Estimated by a model fitted to DFT

compound & symmetry & system & method & remark & result \\
\hline
germanium & - & Au$_{Ge}$–Zn$_{Ge}$ center & estimated HSE06 & - & binding energy E$_{b}$ (positive = bound) for (Au$_{Ge}$-Zn$_{Ge}$) (q = -2) formed from Au$_{Ge}$ (q = 0) + Zn$_{Ge}$ (q = -2) 0.56 eV \\
α-quartz germanium(IV) oxide & #152 & Fe$_{Ge}$–Ti$_{Ge}$ center & surrogate HSE06 & shallow levels aren't counted & acceptor ionization energy (0/-) 3.13 eV \\
m-hafnium(IV) oxide & - & Na$_{Hf}$–Nb$_{Hf}$ center & surrogate HSE06 & - & binding energy E$_{b}$ (positive = bound) for (Na$_{Hf}$-Nb$_{Hf}$) (q = -2) formed from Na$_{Hf}$ (q = -3) + Nb$_{Hf}$ (q = +1) 0.99 eV \\
diamond cubic Si & Fd-3m & interstitial Cu next to interstitial Li & ML-estimated HSE06 & - & binding energy E$_{b}$ (positive = bound) for E$_{F}$ at the CBM 0.41 eV \\
monoclinic hafnium zirconate & #7 & Ag$_{Hf}$–La$_{Zr}$ center, ordered alloy & ML-predicted HSE06 & shallow levels aren't counted & (-/2-) double acceptor level above the valence band 1.2 eV \\
tetragonal hafnium(IV) silicate & #141 & As$_{Si}$–C$_{i}$ center & surrogate HSE06 & - & binding energy E$_{b}$ (positive = bound) for neutral pair from neutral constituents 2.07 eV \\
β-trisilicon tetranitride & - & Ge$_{Si}$–In$_{Si}$ center & ML-HSE06 & shallow levels aren't counted & (-/3-) transition level above the valence band 5.06 eV \\
TiO2 & I41/amd & Cr migration by the interstitial mechanism, anatase, charge +2 & surrogate HSE06 & - & migration barrier 1.1 eV \\
fluorite-type calcium difluoride & #225 & interstitial hafnium diffusion, 2+ charge state & ML-r²SCAN & - & migration barrier 2.23 eV \\
baddeleyite (zirconium(IV) oxide) & - & C$_{Zr}$–Se$_{O}$ center & ML-predicted HSE06 & shallow levels aren't counted & (2-/4-) transition level above the valence band 4.77 eV \\
4H-SiC & P63mc & As on C's site next to K on C's site & ML-HSE06 & shallow levels aren't counted & (+/0) donor level above the valence band 1.22 eV \\
tetragonal tin(II) oxide & #129 & vacancy-mediated carbon diffusion on the oxygen sublattice, neutral charge state & estimated r²SCAN & - & migration barrier 1.48 eV \\
cubic carbon & #227 & Ca$_{C}$–O$_{C}$ center & ML-HSE06 & shallow levels aren't counted & (-/2-) double acceptor level above the valence band 4.01 eV \\
CuAu-I ordered InGaAs2 & P-4m2 & Cd on Ga's site next to Y on In's site, an ordered alloy & ML-predicted HSE06 & - & binding energy E$_{b}$ (positive = bound) for (Cd$_{Ga}$-Y$_{In}$) (q = -1) formed from Cd$_{Ga}$ (q = -1) + Y$_{In}$ (q = 0) -0.03 eV \\
beta-gallium sesquioxide & #12 & P$_{O}$–Ga$_{i}$ center & ML-estimated HSE06 & - & binding energy E$_{b}$ (positive = bound) for (P$_{O}$-Ga$_{i}$) (q = +4) formed from P$_{O}$ (q = +1) + Ga$_{i}$ (q = +3) -0.31 eV \\
α-quartz SiO2 & P3221 & B on Si's site next to a vacancy of Si & ML-predicted HSE06 & - & binding energy E$_{b}$ (positive = bound) for E$_{F}$ at midgap 0.84 eV \\
gallium mononitride & - & Ta$_{Ga}$–F$_{i}$ center & ML-estimated HSE06 & - & binding energy E$_{b}$ (positive = bound) for E$_{F}$ at the VBM -0.14 eV \\
cubic diindium trioxide & - & Hf$_{In}$–Sr$_{In}$ center & estimated HSE06 & - & binding energy E$_{b}$ (positive = bound) for Fermi level at the host's own trapped hole's level 0 eV \\
rutile SnO2 & P42/mnm & Be on Sn's site next to Si on Sn's site & ML-predicted HSE06 & shallow levels aren't counted & (-/2-) double acceptor level above the valence band 1.76 eV \\
bulk 2H-tungsten(IV) sulfide & #194 & interstitial selenium diffusion, 2- charge state & surrogate r²SCAN & - & migration barrier 1.31 eV \\
zinc monoxide & - & P$_{O}$–Zn$_{i}$ center & estimated HSE06 & - & binding energy E$_{b}$ (positive = bound) for (P$_{O}$-Zn$_{i}$) (q = +2) formed from P$_{O}$ (q = 0) + Zn$_{i}$ (q = +2) 0.74 eV \\
indium monophosphide & - & interstitial tungsten diffusion, 4+ charge state & ML-r²SCAN & - & migration barrier 1.85 eV \\
2H-tungsten(IV) selenide & - & Ge$_{W}$–Mg$_{W}$ center & estimated HSE06 & shallow levels aren't counted & (2-/3-) triple acceptor level above the valence band 1.28 eV \\
wurtzite AlN & P63mc & Hf on Al's site next to Mn on Al's site & surrogate HSE06 & - & binding energy E$_{b}$ (positive = bound) for neutral pair from neutral constituents 3.4 eV \\
GaAs & F-43m & F migration by the vacancy mechanism, zinc-blende, on As's site, paired with a vacancy of As, charge +3 & surrogate HSE06 & - & migration barrier 2.38 eV \\
gallium monophosphide & - & F$_{P}$–Sn$_{Ga}$ center & surrogate HSE06 & - & binding energy E$_{b}$ (positive = bound) for (F$_{P}$-Sn$_{Ga}$) (q = +3) formed from F$_{P}$ (q = +2) + Sn$_{Ga}$ (q = +1) -0.77 eV \\
zinc-blende SiGe & #216 & V$_{Ge}$–Cr$_{i}$ center, ordered alloy & ML-predicted HSE06 & - & binding energy E$_{b}$ (positive = bound) for neutral pair from neutral constituents 2.83 eV \\
α-Al2O3 & R-3c & Be on Al's site next to Sn on Al's site & ML-estimated HSE06 & shallow levels aren't counted & (2+/+) double donor level above the valence band 0.48 eV \\
magnesium monoxide & - & C$_{O}$–Ga$_{Mg}$ center & ML-estimated HSE06 & - & binding energy E$_{b}$ (positive = bound) for neutral pair from neutral constituents 4 eV \\
NiSi & Pnma & Ga migration by the vacancy mechanism, orthorhombic, on Ni's site, paired with a vacancy of Ni & ML-r²SCAN & - & migration barrier 2.45 eV \\
monoclinic indium gallium zinc oxide & #10 & Sn$_{Zn}$–Ta$_{In}$ center, ordered alloy & ML-estimated HSE06 & - & binding energy E$_{b}$ (positive = bound) for (Sn$_{Zn}$-Ta$_{In}$) (q = +3) formed from Sn$_{Zn}$ (q = +1) + Ta$_{In}$ (q = +2) -0.55 eV \\
gallium(III) antimonide & - & Be$_{Ga}$–Mo$_{Ga}$ center & surrogate HSE06 & - & binding energy E$_{b}$ (positive = bound) for (Be$_{Ga}$-Mo$_{Ga}$) (q = 0) formed from Be$_{Ga}$ (q = -1) + Mo$_{Ga}$ (q = +1) 0.21 eV \\